Machine-learning estimates, not calculations

ML-r2SCAN+rVV10 run on rhombohedral NiTiO3(0001) deposited on tetragonal SrAu2O4(110) finished: W_sep = 1.93 J m-2
ML-r2SCAN+rVV10 run on cubic LaMg(111) deposited on trigonal MgCl2(0001) (remark: this method failed a lab check: work of separation) finished: W_sep = 0.32 J m-2
ML-r2SCAN+rVV10 run on CrB-type TaB(111) deposited on hexagonal TaB2(0001) finished: W_sep = 5.53 J m-2
ML-r2SCAN+rVV10 run on D03 LaMg3(100) deposited on rhombohedral Cs2O(10-14) (remark: this method failed a lab check: work of separation) finished: W_sep = 0.94 J m-2
ML-r2SCAN+rVV10 run on CoAl(110) on GaN(11−20) (wurtzite structure) (remark: this method failed its lab check) finished: W_sep = 2.09 J m-2
ML-r2SCAN+rVV10 run on tetragonal MoO2(101) deposited on trigonal Ti6O(0001) finished: W_sep = 5.15 J m-2
ML-r2SCAN+rVV10 run on cubic ScAl3(110) deposited on rhombohedral LiRhO2(10-14) (remark: this method failed a lab check: work of separation) finished: W_sep = 3.36 J m-2
ML-r2SCAN+rVV10 run on P63/mcm Hf5Si3(0001) on P-3m1 SrMg2Sb2(0001) (remark: this method failed a lab check: work of separation) finished: W_sep = 2.45 J m-2
ML-r2SCAN+rVV10 run on Cmcm HfTe5(010) on Pnma NiGe(101) finished: W_sep = 0.98 J m-2
ML-r2SCAN+rVV10 run on A15 Nb3Au(100) deposited on hexagonal FeSn(20-21) finished: W_sep = 3.24 J m-2
ML-r2SCAN+rVV10 run on tetragonal Zr3Te(110) deposited on cubic Fe3O4(110) finished: W_sep = 4.13 J m-2
ML-r2SCAN+rVV10 run on monoclinic MoO2(10-1) deposited on tetragonal InBi(102) finished: W_sep = 0.6 J m-2
ML-r2SCAN+rVV10 run on fcc Rh(111) deposited on tetragonal TiSb2(112) finished: W_sep = 3.54 J m-2
ML-r2SCAN+rVV10 run on CuAu(101) bonded to MoSi-terminated Mo3Si(001) (A15 type) (remark: this method has passed no lab check, and failed one on pairs that react) finished: W_sep = 3.17 J m-2
ML-r2SCAN+rVV10 run on zircon-type HfSiO4(101) deposited on cubic Rb3AuO(110) finished: W_sep = 1.11 J m-2
ML-r2SCAN+rVV10 run on cubic Si(111) deposited on hexagonal Na3P(10-10) finished: W_sep = 1.48 J m-2
ML-r2SCAN+rVV10 run on Cd(0001) bonded to Mo2C(111) (ζ-Fe2N type) (remark: this method has passed no lab check, and failed one on pairs that react) finished: W_sep = 2.21 J m-2
ML-r2SCAN+rVV10 run on Pm-3m ZrRh3(100) on P63/mmc Pt2Si3(0001) finished: W_sep = 4.71 J m-2
ML-r2SCAN+rVV10 run on Fm-3m Pd(111) on Fm-3m Cs2SnCl6(111) (remark: this method failed a lab check: work of separation) finished: W_sep = 0.56 J m-2
ML-r2SCAN+rVV10 run on tetragonal AgAlSe2(101) deposited on cubic BaSnO3(110) finished: W_sep = 1.58 J m-2
ML-r2SCAN+rVV10 run on tetragonal ZrO2(100) deposited on rosiaite-type PbSb2O6(10-11) finished: W_sep = 1.66 J m-2
ML-r2SCAN+rVV10 run on hexagonal LaGa2(10-11) deposited on cubic CsCl(110) (remark: this method failed a lab check: work of separation) finished: W_sep = 0.61 J m-2
ML-r2SCAN+rVV10 run on orthorhombic ScSi(010) deposited on rhombohedral HgIn(10-14) finished: W_sep = 1.57 J m-2
ML-r2SCAN+rVV10 run on Y(0001) bonded to MgTiO3(10−14) (ilmenite type) (remark: this method failed a lab check: a work of adhesion's change between two substrates) finished: W_sep = 1.93 J m-2